Properties predicted by machine learning for known or invented materials (not simulated directly)

Calculations on amorphous Si54Ta46 oxide with ML-DFT-r2SCAN (remark: a learned potential made the glass) yield a static dielectric constant of 8.4.

With ML-DFT-r2SCAN, we obtain for melt-quenched amorphous Si₀.₆Al₀.₂₆Zr₀.₀₉B₀.₀₅O₀.₈₁N₀.₆₉ (remark: a learned potential made the glass) a static dielectric constant of 8.3.

With ML-DFT-r2SCAN, we obtain for melt-quenched amorphous Nb₂₈Te₁₈Se₅₄ (remark: a learned potential made the glass) a static dielectric constant of 18.3.

Calculations on melt-quenched amorphous Ga₂₅Te₃₀Se₄₅ with ML-DFT-r2SCAN (remark: a learned potential made the glass) yield a static dielectric constant of 18.3.

With ML-DFT-r2SCAN, we obtain for melt-quenched amorphous 95.8HfO₂·2.6Y₂O₃·1.6Al₂O₃ (remark: a learned potential made the glass) a static dielectric constant of 19.0.

Calculations on melt-quenched amorphous 33.3In₂O₃·66.7SiO₂ with ML-DFT-r2SCAN (remark: a learned potential made the glass) yield a static dielectric constant of 9.2.

Calculations on melt-quenched amorphous 41HfO₂·35SrO·24ZrO₂ with ML-DFT-r2SCAN (remark: a learned potential made the glass) yield a static dielectric constant of 16.9.

Calculations on melt-quenched amorphous TiO₀.₅₄₅N₀.₉₇ with ML-DFT-r2SCAN (remark: a learned potential made the glass) yield a static dielectric constant of 36.4.

With ML-DFT-r2SCAN, we obtain for melt-quenched amorphous Nb₆₉C₂₃H₈ (mass density 2.591 g cm⁻³) (remark: a learned potential made the glass) a static dielectric constant of 16.9.

Calculations on melt-quenched amorphous 65.4Al₂O₃·21.5La₂O₃·13.1TiO₂ with ML-DFT-r2SCAN (remark: a learned potential made the glass) yield a static dielectric constant of 13.4.

Calculations on melt-quenched amorphous Ge₆Sb₉Se₈₅ with ML-DFT-r2SCAN (remark: a learned potential made the glass) yield a static dielectric constant of 10.9.

Calculations on amorphous Sn41Si24W20Sc15 oxide with ML-DFT-r2SCAN (remark: a learned potential made the glass) yield a static dielectric constant of 10.8.

Calculations on amorphous Si68Hf32 oxide with ML-DFT-r2SCAN (remark: a learned potential made the glass) yield a static dielectric constant of 6.56.

Calculations on amorphous Si59Mg16B13Al12 oxynitride with 34% N with ML-DFT-r2SCAN (remark: a learned potential made the glass) yield a static dielectric constant of 6.70.

With ML-DFT-r2SCAN, we obtain for melt-quenched amorphous 64.9La₂O₃·15.3P₂O₅·19.8SiO₂ (remark: a learned potential made the glass) a static dielectric constant of 19.1.

Calculations on amorphous Ta61Si22Zn17 oxide with ML-DFT-r2SCAN (remark: a learned potential made the glass) yield a static dielectric constant of 13.5.

With ML-DFT-r2SCAN, we obtain for melt-quenched amorphous Si₀.₈₄Sr₀.₁₃Zr₀.₀₃O₀.₄₇₈N₀.₉₂₈ (remark: a learned potential made the glass) a static dielectric constant of 8.9.

Calculations on melt-quenched amorphous Si₀.₈₈B₀.₁₂O₀.₂₆₂N₁.₁₁₈ with ML-DFT-r2SCAN (remark: a learned potential made the glass) yield a static dielectric constant of 7.50.

With ML-DFT-r2SCAN, we obtain for melt-quenched amorphous 60SnO₂·24SiO₂·16WO₃ (remark: a learned potential made the glass) a static dielectric constant of 10.8.

Calculations on melt-quenched amorphous Hf₀.₄Al₀.₂₉Y₀.₁₇Sc₀.₁₄O₁.₀₇₄N₀.₄₁₈ with ML-DFT-r2SCAN (remark: a learned potential made the glass) yield a static dielectric constant of 18.2.

Calculations on amorphous Te84Al12B4 oxide with ML-DFT-r2SCAN (remark: a learned potential made the glass) yield a static dielectric constant of 19.0.

Calculations on amorphous Si70Zr30 oxynitride with 75% N with ML-DFT-r2SCAN (remark: a learned potential made the glass) yield a static dielectric constant of 13.2.

Calculations on melt-quenched amorphous Ge₉Se₃S₈₈ with ML-DFT-r2SCAN (remark: a learned potential made the glass) yield a static dielectric constant of 4.91.

Calculations on melt-quenched amorphous 67.5PbO·21.9Bi₂O₃·10.6Nb₂O₅ with ML-DFT-r2SCAN (remark: a learned potential made the glass) yield a static dielectric constant of 22.7.